Approximate values: calculated results with some random noise added.

Modelling a tin dopant on an indium site complexed with a tin dopant on an indium site in CuAu-I ordered In0.5Ga0.5As (P-4m2, atomically ordered alloy) (remark: Sn_In–Sn_In(+2) can rearrange into a lower defect) with approximate r2SCAN, one finds that the minimum energy found with respect to the nearest pair for charge +2 and defect–defect distance 5.92 Å is about -0.24 eV.
Our approximate HSE06 estimate of the metastable E_CBM - E(+2/+1) for O on As's site next to Te on As's site in zinc-blende GaAs (F-43m) is 0.93 eV.
Based on approximate r²SCAN+rVV10 with HSE06 band edges, the Ev(Rb2Se) - Ev(Bi2S3) for cubic Rb2Se(110) grown on orthorhombic Bi2S3(100) is estimated at about 0.76 eV.
Here the p-type barrier height for orthorhombic CuSe2(010) on top of tetragonal LaCuOSe(100) (remark: this method failed a lab check: a barrier's change between two metals on one substrate) is given by approximate r²SCAN+rVV10 with HSE06 band edges as about 0.7 eV.
Entry for an Ag(110) contact to ML WS2: approximate r²SCAN+rVV10 work per unit area to rigidly separate the interface = about 1.2 J m-2.
